According to ML-r2SCAN meta-GGA, MgAg3Cu2 [P4/mmm] has a wavelength (dip in reflectance) of 437 nm.
At the ML-r2SCAN meta-GGA level, PrIn₉GePtRh₆ [I4mm] shows a wavelength (dip in reflectance) of 546 nm.
At the ML-r2SCAN meta-GGA level, Cr₁₀N₉ [Amm2] shows a wavelength (dip in reflectance) of 506 nm.
According to ML-r2SCAN meta-GGA, LaAg₅ [P6/mmm] has a wavelength (dip in reflectance) of 448 nm.